Rough figures, taken from calculations and perturbed at random.

In the approximate r²SCAN with HSE06 band edges description of Nb3Te on SiGe(110) (remark: this method failed its lab check), the p-type SBH is 0.78 eV.
The approximate r²SCAN with HSE06 band edges p-type SBH for ErAs on AlGaAs2 (001) (remark: this method failed a lab check: a barrier's change between two contacts on one III–V crystal; this method failed a lab check: a barrier's change between two nitrides or other such compounds on Si or Ge; 4f levels left out) is 0.9 eV.
With approximate r²SCAN with HSE06 band edges, the p-type SBH for Mg2Au on Ge (001) (remark: this method failed its lab check) is about -0.6 eV.
System: Hf on CdTe (110) (remark: this method failed a lab check: a barrier's change between two contacts on one III–V crystal; this method failed a lab check: a barrier's change between two nitrides or other such compounds on Si or Ge); functional: approximate r²SCAN with HSE06 band edges; p-type SBH: 1.73 eV.
Estimated p-type SBH for a film of α-Pt2Si (101) on monoclinic ZrSe3 (001) (remark: this method failed a lab check: a barrier's change between two metals on one substrate) (approximate r²SCAN+rVV10 with HSE06 band edges): about 0.53 eV.
Method: approximate r²SCAN+rVV10 with HSE06 band edges; property: p-type SBH; structure: a film of hexagonal PtSb (10-11) on monoclinic Ba3P14 (010) (remark: this method failed a lab check: a barrier's change between two metals on one substrate); value: 1.54 eV.
Using approximate r²SCAN with HSE06 band edges, we find that the p-type SBH for Gd on GaN (0001) (remark: this method failed its lab check; 4f levels left out) is about 2.06 eV.
For the p-type SBH for crystalline NbTaN2 on amorphous Al2O3 (remark: a learned potential made the glass; doubtful), the approximate r²SCAN with HSE06 band edges value is 4.0 eV.
